orthorhombic Al4 Ba1 Ge4 Na2 O16 [Iba2] by ML-r²SCAN → phonon free energy at 100 K 75.9 meV atom⁻¹
cubic Be1 In1 Na1 Se3 [Pm-3m] by ML-r²SCAN+rVV10 → phonon free energy at 100 K 25.2 meV atom⁻¹
monoclinic C6 N4 Na5 S10 [P21/c] by ML-r²SCAN → phonon free energy at 100 K 69.2 meV atom⁻¹
tetragonal Ca2 I1 N1 [P4212] by ML-r²SCAN+rVV10 → phonon free energy at 100 K 34.9 meV atom⁻¹
monoclinic As1 Ir1 Se4 [C2/m] by ML-r²SCAN+rVV10 → phonon free energy at 100 K 26.1 meV atom⁻¹
triclinic Fe1 O2 Ru1 Se2 [P-1] by ML-r²SCAN → phonon free energy at 100 K 44.2 meV atom⁻¹
CsNaC4N6 [C2/c] by ML-r²SCAN → phonon free energy at 100 K 102.5 meV atom⁻¹
monoclinic Co4 In1 O8 [C2/m] by ML-r²SCAN+U → phonon free energy at 100 K 79.6 meV atom⁻¹
tetragonal Cr1 Nb1 O4 [I41md] by ML-r²SCAN+U → phonon free energy at 100 K 72.6 meV atom⁻¹
orthorhombic Ca2 O1 S1 [Pmn21] by ML-r²SCAN+rVV10 → phonon free energy at 100 K 43.7 meV atom⁻¹
ZrNiGa [P-62m] by ML-r²SCAN → phonon free energy at 100 K 28.8 meV atom⁻¹
Li3Sr2NbAs4 [C2/c] by ML-r²SCAN → phonon free energy at 100 K 30.6 meV atom⁻¹